Approximate values from a learned model for possibly hypothetical materials (not calculations):

InGaP₂ (110)–TaRu interface; ML-DFT (r2SCAN); interface energy 0.33 J/m²